ML estimates for materials that may not exist (not first-principles results).

tetragonal Ga1 Zn7 (I4/mmm) | ML-r2SCAN | average imaginary part of the interband relative permittivity (800–2500 nm): 33.8
tetragonal Co3 Mg1 Rh2 (P4/mmm) | ML-r2SCAN | ρ_0 × λ: 11.5 ×10⁻¹⁶ Ω m²